ML estimates for materials that may not exist (not first-principles results).

When AlTi17O36 (space group I-4m2, no. 119) is calculated with ML-r2SCAN+U, the bulk elastic modulus is 197 GPa.
We ran ML-r²SCAN on Cr2Pd3Pt3(010) (space group Pmmm, no. 47) and found that its WF is 4.78 eV.
We ran ML-r²SCAN on Li3Mn9O16(001) (space group C2, no. 5) and found that its specific surface energy is 0.92 J/m2.
We ran ML-GGA-PBEsol on Ca2ZnSi3(013) (space group Imm2, no. 44) and found that its specific surface energy is 0.85 J/m2.